{"formula": "SrTa₂O₆(100) on top of ZnF₂(110)", "xc": "ML-r²SCAN+rVV10", "remark": "this method failed a lab check", "work of interfacial separation [J m⁻²]": 1.4}
{"formula": "bilayer AgInP₂Te₆", "xc": "ML-r²SCAN+rVV10", "remark": "this method failed a lab check", "interlayer separation energy [J m⁻²]": 0.29}
{"formula": "In4Ag11BrCl24", "sg": "Pc", "xc": "ML-r²SCAN+rVV10", "electron effective mass [m_e]": 0.6}
{"formula": "tetragonal Zr₃Re₃OsMn₂ (116)", "sg": "P4₃22", "xc": "ML-DFT (r2SCAN)", "workfunction [eV]": 3.9}
{"formula": "orthorhombic MgZnCdS₃", "sg": "C222₁", "xc": "ML-DFT (r2SCAN)", "remark": "without LO-TO splitting", "highest phonon wavenumber at q = 0 (without LO–TO splitting) [1/cm]": 359}
{"formula": "AgTcO₄(001) covered by Ti₃Ge(110)", "xc": "ML-r²SCAN+rVV10 with HSE06 band edges", "remark": "this method failed a lab check", "barrier height ΦBn [eV]": 0.2}
{"formula": "orthorhombic Ca₃Mn₂O₇ (100)", "sg": "Cmc2₁", "xc": "ML-r²SCAN+U", "surface energy [J m⁻²]": 0.9}
{"formula": "Mg contact to c-BN(110)", "xc": "ML-r²SCAN with HSE06 band edges", "remark": "this method failed a lab check", "barrier height ΦBn [eV]": 2.5}